Estimated by a model fitted to DFT

hafnia (HfO2) [Pca2_1, #29], Lu_Hf–Fe_Hf complex
functional: estimated HSE06
binding energy E_b (positive means attraction) for Fermi level at the host's own trapped hole's level: 0.22 eV